Surrogate-model predictions for materials that may not exist (not first-principles results).

ML-r2SCAN+rVV10 predicts that an orthorhombic LaScO3(100)/hexagonal Hf2S(0001) stack (remark: this method failed a lab check) has an interfacial work of separation of 2.7 J m⁻².
ML-DFT (r2SCAN) gives a neutral O vacancy in Mg7CdZn24O32 (P1) (O-rich) a ΔE_f of 3.8 eV.
ML-HSE06 with spin–orbit coupling gives the GaAs/ZnS0.3125Se0.5Te0.1875 heterojunction, coherently strained to (110)-oriented In0.423Ga0.577As (remark: this method failed a lab check) a hole barrier from GaAs into ZnS0.3125Se0.5Te0.1875 of 0.7 eV.
ML-r2SCAN+rVV10 gives monolayer HfSe2 on Ti2CCl2 a work of adhesion W_adh for rigid separation of 0.2 J m⁻².
ML-r2SCAN+rVV10 gives a bilayer of Ta2CS2 (remark: this method failed a lab check) a work of adhesion of 0.38 J m⁻².
ML-r2SCAN+U gives Cu2VO4(OH) (P212121) a predicted energy band gap of 1.9 eV.
ML-DFT (r2SCAN) predicts that Sr4RhCu3 (P-6m2) has an electrical resistivity at 300 K of 16 micro-ohm cm.
ML-DFT (r2SCAN) gives the Pb2SrTeO6(3 1 1) surface (Fm-3m) a specific surface energy of 0.7 J m⁻².